Estimated by a model fitted to DFT

* P42/nmc Nb4O5(201) on P63/mmc NbSe2(0001): ML-predicted r2SCAN+rVV10 work of interfacial separation 1.54 J/m2
* CsCl-type ThTe (100)/tetragonal Bi2O2Te (101) junction: ML-predicted r2SCAN+rVV10 (remark: this method failed a lab check: work of separation) work of interfacial separation 3.57 J/m2
* hexagonal Ta5N6 (0001)/trigonal Ni2In3 (10-10) junction: ML-predicted r2SCAN+rVV10 work of interfacial separation 2.98 J/m2
* trigonal MgI2 (0001)/trigonal Mg3Nb6O11 (10-10) junction: ML-predicted r2SCAN+rVV10 work of interfacial separation 0.38 J/m2
* Ir(001) on PbF2(110) (fluorite structure): ML-predicted r2SCAN+rVV10 (remark: this method failed a lab check: a work of adhesion's change between two substrates) work of separation (WoS) 0.83 J/m2
* hexagonal Ba4Ta2O9 (0001)/zircon-type TaBO4 (100) junction: ML-predicted r2SCAN+rVV10 work of interfacial separation 0.54 J/m2
* hexagonal AuSn (0001)/rhombohedral Fe2O3 (01-12) junction: ML-predicted r2SCAN+rVV10 (remark: this method failed a lab check: work of separation) work of interfacial separation 1.05 J/m2
* L12 ThRh3 (100)/trigonal SrZn2As2 (10-11) junction: ML-predicted r2SCAN+rVV10 (remark: this method failed a lab check: work of separation) work of interfacial separation 3.03 J/m2
* hexagonal Ru (10-10)/tetragonal SnF4 (001) junction: ML-predicted r2SCAN+rVV10 (remark: this method failed a lab check: work of separation) work of interfacial separation 0.72 J/m2
* Pnma SrCaSi(001) on P63/mmc BaNiO3(10-10): ML-predicted r2SCAN+rVV10 work of interfacial separation 1.54 J/m2
* Pnma PtGe(101) on R-3m Sb2Te3(0001): ML-predicted r2SCAN+rVV10 (remark: this method failed a lab check: work of separation) work of interfacial separation 0.9 J/m2
* cubic AuZn (110)/tetragonal Ti4O5 (100) junction: ML-predicted r2SCAN+rVV10 work of interfacial separation 2.06 J/m2
* rhombohedral Ti8C5 (01-12)/zinc-blende AlSb (110) junction: ML-predicted r2SCAN+rVV10 (remark: this method failed a lab check: work of separation) work of interfacial separation 1.81 J/m2
* tetragonal Sn (110)/hexagonal LaSeF (10-10) junction: ML-predicted r2SCAN+rVV10 (remark: this method failed a lab check: work of separation) work of interfacial separation 0.47 J/m2
* cubic SrO (100)/rhombohedral Ba2NF (10-14) junction: ML-predicted r2SCAN+rVV10 work of interfacial separation 0.51 J/m2
* interface between Nb (110) and V2O5 (001): ML-predicted r2SCAN+rVV10 (remark: this method failed a lab check: a work of adhesion's change between two substrates) work of separation (WoS) 3.31 J/m2